Compound & Symmetry & Case & Method & Remark & Result \\
\hline
In₀.₃₇₅Ga₀.₆₂₅As₀.₆₈₇₅Sb₀.₃₁₂₅/InₓAl₁₋ₓP (x = 0.6875), pseudomorphic on GaAs(001) & - & - & ML-HSE06+SOC & this method failed a lab check & hole barrier from the first layer into the second 1.18 eV \\
CsLaSrTeS₂ & Cmcm & - & ML-r2SCAN and r2SCAN+rVV10 & - & electronic permittivity 4.66 \\
AuCa₂Sb & Fm3̄m & point defect C_Sb & ML-r2SCAN+rVV10 with HSE06 band edges & further charges may be stable & transition level above valence band (0/-1) 0.00 eV \\
CoLi₅Cl₈ & P4̄2₁c & - & ML-HSE06 & - & predicted band gap 2.67 eV \\
a-Si₀.₆₃Sc₀.₃₇O₁.₈₁₅ & - & - & ML-r2SCAN & a learned potential made the glass & formation energy -3.16 eV/atom \\
MgOs₄Zr₂Ge & P4/mmm & - & ML-HSE06 & - & predicted band gap 0.00 eV \\
Tl₂P₂S₆ & Immm & - & ML-r2SCAN & - & mean lattice thermal conductivity with one isotope of each element at 300 K by the Boltzmann equation in r2SCAN 0.47 W/(m K) \\
Sn(100)/rutile-type GeO₂(100) interface & - & - & ML-r2SCAN+rVV10 with HSE06 band edges & - & electron barrier -0.30 eV \\
InₓGa₁₋ₓAs (x = 0.125)/Cd₀.₄₃₇₅Mg₀.₅₆₂₅S₀.₅Se₀.₅, pseudomorphic on GaAs(001) & - & - & ML-HSE06+SOC & this method failed a lab check & hole barrier from the first layer into the second 1.56 eV \\
(101̄)-oriented TiLa₁₀AsSe₂₂ surface & P1̄ & - & ML-r2SCAN+rVV10 & - & ionization energy 4.80 eV \\
monolayer GeS on RuO2(110) & - & - & ML-r2SCAN+rVV10 & - & unrelaxed work of separation 2.06 J/m² \\
LaPt5 on GaN(10-10) & - & - & ML-r2SCAN & - & interface energy 1.08 J/m² \\
Ta₃B₂(110)/ScPdSb(110), coincidence cell 2 & - & - & ML-r2SCAN+rVV10 & this method failed a lab check & work of separation 3.16 J/m² \\
P63/mmc Ru(10-11) on Pnnm In4Se3(100) & - & - & ML-r2SCAN+rVV10 with HSE06 band edges & this method failed a lab check & electron barrier -0.09 eV \\
ReVH6 & Cmc21 & (110) surface & ML-r2SCAN+U & - & surface energy 0.68 J/m2 \\
Hf₄₆Ti₂₉Zr₂₅ metallic glass & - & - & ML-r2SCAN & a learned potential made the glass; the modulus is about 15% above a fully relaxed glass's & Young's modulus 77 GPa \\
ZnSnSb₂(110)/La₂TiO₅(001) & - & - & ML-r2SCAN+rVV10 & this method failed a lab check & work of separation 0.75 J/m² \\
Ti₃Pb₂O₈ & C2/m & point defect F_O, in the growth that favours it most & ML-r2SCAN+rVV10 with HSE06 band edges & further charges may be stable & formation energy with Fermi level in mid gap -0.24 eV \\
(001)-oriented Mo₃YO₆ surface & P1̄ & - & ML-r2SCAN & - & surface energy 1.38 J/m2 \\
Zn₁₂IrMg₆ & R3̄ & - & ML-r2SCAN & - & predicted band gap 0.00 eV \\
β-Al₀.₇₅In₀.₅Ga₀.₇₅O₃/β-Al₁.₂₅In₀.₂₅Ga₀.₅O₃, pseudomorphic on β-Al₀.₅In₀.₅GaO₃(2̄01) & - & - & an ML model of a dielectric-dependent hybrid+SOC & this method failed a lab check & electron barrier from the first layer into the second 0.39 eV \\
CsCaGaF6 & Imma & - & ML-HSE06 & - & predicted band gap 8.18 eV \\
Zn₂Nb₃In & Cmmm & - & ML-r2SCAN & - & predicted band gap 0.00 eV \\
Ca₁₃Al₁₀Ge₂Pt & Cmme & point defect V_Ge⁰, Ge-rich & ML-r2SCAN & - & defect formation energy 2.20 eV \\